Surrogate-model predictions

P6/mmm ThNi2(10-11) on Im-3m V(110) / ML-predicted r²SCAN+rVV10 / interfacial work of separation: 3.9 J/m2